| compound | method | shortest distance across [Å] |
|---|---|---|
| rhombohedral BaTiO3(11-20)/Ru(10-10) interface, fit 3 | ML-r2SCAN+rVV10 | 1.99 |
| NaBr(110)/YPO4(100) interface | ML-r2SCAN+rVV10 | 2.28 |
| CsH(100)/Si(110) interface | ML-r2SCAN+rVV10 | 2.29 |
| ScAl3(111)/GdGaO3(100) interface, fit 2 | ML-r2SCAN+rVV10 | 1.85 |
| ScNi2(110)/InSb(110) interface | ML-r2SCAN+rVV10 | 2.46 |
| Fm-3m SrO(100) on Im-3m W(100) | ML-r2SCAN+rVV10 | 2.07 |
| Ni3S2(10-11)/WN(10-10) interface | ML-r2SCAN+rVV10 | 1.97 |
| TiB2(10-12)/ZrMo2O8(001) interface | ML-r2SCAN+rVV10 | 1.65 |